At the ML-HSE06 level, an In vacancy defect in InSbN2 [Pmc21, #26] (remark: further charges may be stable) shows a transition level above valence band (0/-1) of 0.70 eV. According to ML-r²SCAN+rVV10 with HSE06 band edges, a substitutional N impurity at the S site in AuScS2 [R-3m, #166] (remark: further charges may be stable) has a transition level above valence band (0/-1) of 0.07 eV.